However they are worded, all statements below give machine-learned estimates of the named method's results, not calculations or measurements. Some random noise has been added.

Result for Si on O's site next to Y on Sr's site in tetragonal SrTiO3 (I4/mcm), ML-predicted hybrid DFT (HSE06) level, binding energy (positive if they attract) (between neutral defects): about 2.1 eV.
If you need the binding energy (positive if they attract) (between neutral defects) for the Ca_B–Pd_i center in hexagonal boron nitride, ML-predicted hybrid DFT (HSE06) gives 5.3 eV.
The short answer is that the ML-predicted hybrid DFT (HSE06) pairing energy (neutral pair from neutral constituents, positive means attraction) for a nearest-neighbor Ta_Zn–Sb_S pair in cubic zinc(II) sulfide is 3.43 eV.
The association energy for neutral defects (energy cost of separating the pair) for a S vacancy complexed with vanadium at an interstitial site in molybdenite (molybdenum disulphide) (P6_3/mmc), according to ML-predicted hybrid DFT (HSE06), is 1.6 eV.
Within ML-predicted hybrid DFT (HSE06), the binding energy (positive if they attract) (between neutral defects) for arsenic at the carbon position paired with oxygen at the carbon position in 3C-SiC (F-43m) comes to 0.3 eV.
The ML-predicted hybrid DFT (HSE06) value of the association energy (neutral pair from neutral constituents, positive = bound) for the Cr_{i}–S_{O} center in tetragonal TiSrO3 (I4/mcm, No. 140) is about 0.7 eV.
With ML-predicted hybrid DFT (HSE06), the pairing energy (positive if bound) for neutral pair from neutral constituents for a complex of a Sb atom occupying a Zn lattice site and Li at an interstitial site in zinc-blende ZnS (F-43m) is about 1.1 eV.
The E_b for neutral pair from neutral constituents (> 0 is attractive) for an Alᵢ-Hf_Ga pair in wurtzite GaN (P6₃mc, hexagonal), according to ML-predicted hybrid DFT (HSE06), is about 0.3 eV.
Note that the ML-predicted hybrid DFT (HSE06) binding energy (positive if they attract) (between neutral defects) for Bi on O's site next to Cl on O's site in monoclinic ZrO2 (P21/c) is about 2.77 eV.
Question: For As on Ga's site next to S on P's site in zinc-blende GaP (F-43m), what is the binding energy (positive if they attract) (between neutral defects) in ML-predicted hybrid DFT (HSE06)? Answer: 1.19 eV.
Using ML-predicted hybrid DFT (HSE06), we find that the binding energy (positive if they attract) (between neutral defects) for a complex of substitutional Ba on the Ge site and a Cl interstitial (Ba(Ge)–Cl(i)) in rutile GeO2 is 3.0 eV.
The binding energy (positive if they attract) (between neutral defects) for a scandium interstitial defect complexed with a beryllium-on-gallium substitution (Sc_i–Be_Ga) in zinc blende GaSb (No. 216), according to ML-predicted hybrid DFT (HSE06), is 1.38 eV.
